{"compound": "LuScMg4 intermetallic", "space_group": "F-43m", "system": "(1 1 0) slab", "method": "ML-RPBE", "adsorption energy of atomic carbon at the GGA-RPBE level [eV]": 1.41}
{"compound": "Ba3MgGa3", "space_group": "P63/mmc", "system": "(11-23) surface", "method": "an ML model of the study of adsorption in HSE06 (starting from r2SCAN's structures)", "OH adsorption energy (HSE06) [eV]": -1.95}
{"compound": "CaLa2SiS6", "space_group": "P21/c", "system": "(100) surface", "method": "an ML model of the study of adsorption in HSE06+D4 (starting from r2SCAN's structures)", "adsorption energy of sulfur from HSE06 with the D4 dispersion correction [eV]": -0.01}
{"compound": "iron germanide (Fe5Ge3)", "space_group": "Cmmm", "system": "(2 2 1) slab", "method": "ML-r2SCAN", "ΔE_H* (r2SCAN) [eV]": -0.80}
{"compound": "ruthenium indium silicide (Ru2InSi)", "space_group": "P4/mmm", "system": "(1 1 2) slab", "method": "ML-r2SCAN", "ΔE_O* (r2SCAN) [eV]": 0.01}
{"compound": "magnesium nickel silicide (MgNi4Si2)", "space_group": "P42/mnm", "system": "(2 1 1) slab", "method": "ML-RPBE", "adsorption energy of atomic hydrogen at the GGA-RPBE level [eV]": -0.50}
{"compound": "CeAuSc intermetallic", "space_group": "Pnma", "system": "(2 1 0) slab", "method": "ML-RPBE", "adsorption energy of atomic chlorine at the GGA-RPBE level [eV]": -2.52}
{"compound": "(2 1 1) Ti7SiAs8 surface", "space_group": "Fm-3m", "method": "ML-r2SCAN", "ΔE_F* (r2SCAN) [eV]": -2.02}
{"compound": "(0 0 1) VAs2O7 surface", "space_group": "P21", "method": "an ML model of the study of adsorption in HSE06+D4 (starting from r2SCAN+rVV10's structures)", "HSE06-D4 adsorption energy of CO [eV]": -0.50}
{"compound": "yttrium zirconium phosphide (Y2Zr6P9)", "space_group": "P-31m", "system": "(11-20) slab", "method": "ML-r2SCAN", "ΔE_F* (r2SCAN) [eV]": -2.23}
{"compound": "titanium rhenium oxide (TiReO4)", "space_group": "Fd-3m", "system": "(1 1 1) slab", "method": "ML-RPBE", "RPBE adsorption energy of OH [eV]": -0.58}
{"compound": "Hf4ThIr3 intermetallic", "space_group": "I4/mmm", "system": "(0 0 1) slab", "method": "ML-r2SCAN", "r²SCAN adsorption energy of CO [eV]": -2.86}